Rough figures, taken from calculations and perturbed at random

At the approximate HSE06 level, the Al_In-Si_In pair in bixbyite In2O3 (Ia-3) shows a binding energy (positive if they attract) (between neutral defects) of 0 eV.
At the approximate HSE06 level, the first-neighbour pair formed by Be occupying one In site and H at an interstitial site in zinc-blende InP shows a binding energy (positive if they attract) (Be_In(-1) + H_i(+1) → Be_In–H_i(0)) of 1.1 eV.
At the approximate HSE06 level, aluminum replacing a hafnium atom next to yttrium on the hafnium site in Hf0.5Zr0.5O2 in hafnia's polar orthorhombic form, with Hf and Zr in alternate (001) planes shows a binding energy at E_F = mid-gap of 0.02 eV.
According to approximate HSE06, the O vacancy and Al at a site normally held by Ti on neighbouring sites in anatase TiO2 has an association energy for Al_Ti(-1) + v_O(+2) → Al_Ti–v_O(+1) of 0.65 eV.
At the approximate HSE06 level, the H_i defect and the F_i defect on neighbouring sites in Si-I shows a stabilization energy of the pair in F_i(+1) + H_i(-1) → F_i–H_i(0) of 1.41 eV.
According to approximate HSE06, the Al_Si-Al_Si pair in 3C-SiC (F-43m) (remark: Al_Si(0) may not be converged) has a complex binding energy for total charge -1 of 0.04 eV.
At the approximate HSE06 level, B on Al's site next to a vacancy of N in wurtzite AlN (remark: B_Al–v_N can rearrange into a lower defect) shows a pair binding energy (B_Al(0) + v_N(+3) → B_Al–v_N(+3)) of 2 eV.
At the approximate HSE06 level, Cu on Zn's site next to a vacancy of O in wurtzite ZnO shows a binding energy for all-neutral constituents of 0.1 eV.